# Predictions of a model fitted to DFT for known or invented materials (not simulated directly)

Within ML-r2SCAN meta-GGA, amorphous TiO0.43N1.05 (remark: a learned potential made the glass) is found to have a zero-frequency dielectric constant of 35.9.
Within ML-r2SCAN meta-GGA, amorphous La54Pb46 oxide (remark: a learned potential made the glass) is found to have a zero-frequency dielectric constant of 21.0.
amorphous Ga53Zn26Sn21 oxide was studied in ML-r2SCAN meta-GGA (remark: a learned potential made the glass), where its zero-frequency dielectric constant equals 12.8.
amorphous ZrO2-La2O3-HfO2 (molar ratio 73.1:14.3:12.6) was studied in ML-r2SCAN meta-GGA (remark: a learned potential made the glass), where its zero-frequency dielectric constant equals 23.9.
Within ML-r2SCAN meta-GGA, amorphous P43Sn31Ti26 oxide (remark: a learned potential made the glass) is found to have a zero-frequency dielectric constant of 10.5.
amorphous Si0.55Al0.45O1.18N0.39 was studied in ML-r2SCAN meta-GGA (remark: a learned potential made the glass), where its zero-frequency dielectric constant equals 6.96.
Within ML-r2SCAN meta-GGA, amorphous H60C20Si18O2 (mass density 2.289 g cm⁻³) (remark: a learned potential made the glass) is found to have a zero-frequency dielectric constant of 6.33.
Within ML-r2SCAN meta-GGA, amorphous Ga2O3-GeO2-WO3 (molar ratio 51.5:31.8:16.7) (remark: a learned potential made the glass) is found to have a zero-frequency dielectric constant of 10.0.
amorphous Ga2O3-BaO-SiO2 (molar ratio 37.9:31.7:30.3) was studied in ML-r2SCAN meta-GGA (remark: a learned potential made the glass), where its zero-frequency dielectric constant equals 10.1.
Within ML-r2SCAN meta-GGA, amorphous Ga50Hf31Si19 oxide (remark: a learned potential made the glass) is found to have a zero-frequency dielectric constant of 11.5.
Within ML-r2SCAN meta-GGA, amorphous Ge54W29Zn17 oxide (remark: a learned potential made the glass) is found to have a zero-frequency dielectric constant of 7.9.
Within ML-r2SCAN meta-GGA, amorphous Zr96Hf4 oxide (remark: a learned potential made the glass) is found to have a zero-frequency dielectric constant of 24.2.
amorphous Hf41Sr28Al27Nb4 oxide was studied in ML-r2SCAN meta-GGA (remark: a learned potential made the glass), where its zero-frequency dielectric constant equals 14.0.
Within ML-r2SCAN meta-GGA, amorphous ZrO2-Ta2O5-La2O3-HfO2 (molar ratio 64.2:10.9:10.3:14.5) (remark: a learned potential made the glass) is found to have a zero-frequency dielectric constant of 22.9.
Within ML-r2SCAN meta-GGA, amorphous Lu2O3-Y2O3 (molar ratio 69:31) (remark: a learned potential made the glass) is found to have a zero-frequency dielectric constant of 16.3.
amorphous Si0.63Al0.27B0.1O1.34N0.31 was studied in ML-r2SCAN meta-GGA (remark: a learned potential made the glass), where its zero-frequency dielectric constant equals 5.46.